the I-42d CuAlSe₂(101)/Fd-3m Ge(100) interface was studied in ML-r2SCAN+rVV10 with HSE06 band edges, where its valence offset (film less substrate) equals -1.21 eV. the P-4m2 HgCdTe₂(100) [zincblende (110)]/Fdd2 Ag₂O₃(110) interface was studied in ML-r2SCAN+rVV10 with HSE06 band edges, where its valence offset (film less substrate) equals 1.24 eV. the Pm-3m Ca₃SnO(110)/P-1 HfZrO₄(001) [baddeleyite (001)] interface was studied in ML-r2SCAN+rVV10 with HSE06 band edges, where its valence offset (film less substrate) equals 5.29 eV. the Pna2₁ BiInO₃(110)/F-43m InP(100) interface was studied in ML-r2SCAN+rVV10 with HSE06 band edges, where its valence offset (film less substrate) equals -1.40 eV. Within ML-r2SCAN+rVV10 with HSE06 band edges, the Pmc2₁ ScAlN₂(010) [wurtzite (10-10)]/Cmc2₁ Si₂N₂O(110) interface is found to have a valence offset (film less substrate) of 1.05 eV. the C2/m In₂Ge₂O₇(111)/Fm-3m Li₂S(111) interface was studied in ML-r2SCAN+rVV10 with HSE06 band edges, where its valence offset (film less substrate) equals -1.90 eV. Within ML-r2SCAN+rVV10 with HSE06 band edges, R-3m Ge4As2Te7(0001) on Pnma Ca2SiO4(100) is found to have a valence offset (film less substrate) of 1.65 eV. Within ML-r2SCAN+rVV10 with HSE06 band edges, the Pnma Ca₃AsN(110)/P4/nmm AcOCl(001) interface is found to have a valence offset (film less substrate) of 4.98 eV. Within ML-r2SCAN+rVV10 with HSE06 band edges, Fm-3m GeTe(111) on Ia-3 Sc2O3(110) is found to have a valence offset (film less substrate) of 3.72 eV. the Pnma MoO₃(100)/P4₂/mnm SnO₂(110) interface was studied in ML-r2SCAN+rVV10 with HSE06 band edges, where its valence offset (film less substrate) equals -0.79 eV. Within ML-r2SCAN+rVV10 with HSE06 band edges, the I4/mmm Ba₄As₂O(101)/Imma Zn₂SnO₄(010) [spinel (110)] interface is found to have a valence offset (film less substrate) of 2.33 eV. Within ML-r2SCAN+rVV10 with HSE06 band edges, the F-43m CdSe(110)/Fm-3m NaBr(100) interface is found to have a valence offset (film less substrate) of 1.53 eV.